Estimates for ideal, clean interfaces

| Formula | Method | Remark | Interface separation energy [J/m²] |
|---|---|---|---|
| NdGa2(10-11) on top of AlO2H(100) | ML-r2SCAN+rVV10 | this method failed a lab check: work of separation | 0.68 |